Estimated by a model fitted to DFT

{"compound": "P42/mnm IrO2 (101)/P4/mmm FeNi (001) stack", "method": "surrogate r2SCAN+rVV10", "work of separation W_sep [J m-2]": 4.7}
{"compound": "C2/m Ni3Sn4 (20-1)/Pnma MoO3 (100) stack", "method": "surrogate r2SCAN+rVV10", "remark": "this method failed a lab check: work of separation", "work of separation W_sep [J m-2]": 0.8}
{"compound": "I-43d Y2C3 (100)/Fd-3m Ti2C (100) stack", "method": "surrogate r2SCAN+rVV10", "work of separation W_sep [J m-2]": 2.4}
{"compound": "R-3m PtCoO2(0001) on Pbca ZnAs(001)", "method": "surrogate r2SCAN+rVV10", "remark": "this method failed a lab check: work of separation", "work of separation W_sep [J m-2]": 3.6}
{"compound": "P42/mnm Ti2N (210)/Fm-3m DyH2 (111) stack", "method": "surrogate r2SCAN+rVV10", "work of separation W_sep [J m-2]": 2}
{"compound": "R-3 ZnPtF6 (01-12)/I4/mmm K2HgO2 (110) stack", "method": "surrogate r2SCAN+rVV10", "work of separation W_sep [J m-2]": 0.6}
{"compound": "F-43m InAs (110)/Pnma YF3 (010) stack", "method": "surrogate r2SCAN+rVV10", "work of separation W_sep [J m-2]": 0.4}
{"compound": "P-3m1 CaZn2P2 (0001)/Immm Sr2PdO3 (001) stack", "method": "surrogate r2SCAN+rVV10", "work of separation W_sep [J m-2]": 1}
{"compound": "R-3m Y2C (10-14)/Pm-3m TmAu (100) stack", "method": "surrogate r2SCAN+rVV10", "work of separation W_sep [J m-2]": 2.4}
{"compound": "Pm-3n Nb3Ge (111)/Cmcm FeAl6 (001) stack", "method": "surrogate r2SCAN+rVV10", "work of separation W_sep [J m-2]": 3.9}
{"compound": "P63/mmc VP (10-10)/Pnma TiB (101) stack", "method": "surrogate r2SCAN+rVV10", "work of separation W_sep [J m-2]": 3.4}
{"compound": "Pnnm PtGe2 (010)/Fm-3m NdTe (100) stack", "method": "surrogate r2SCAN+rVV10", "work of separation W_sep [J m-2]": 1.4}
{"compound": "Fm-3m LiI (110)/F-43m InP (100) stack", "method": "surrogate r2SCAN+rVV10", "work of separation W_sep [J m-2]": 0.5}
{"compound": "Fd-3m PrPt2 (111)/P63/mmc Tc (10-11) stack", "method": "surrogate r2SCAN+rVV10", "work of separation W_sep [J m-2]": 3.9}
{"compound": "Pm-3m FeNi3 (100)/P-4m2 Si3Ge (110) [diamond structure (100)] stack", "method": "surrogate r2SCAN+rVV10", "remark": "this method failed a lab check: work of separation", "work of separation W_sep [J m-2]": 4}
{"compound": "F-43m BN (110)/Imma Zn2SnO4 (100) [spinel (110)] stack", "method": "surrogate r2SCAN+rVV10", "work of separation W_sep [J m-2]": 1.9}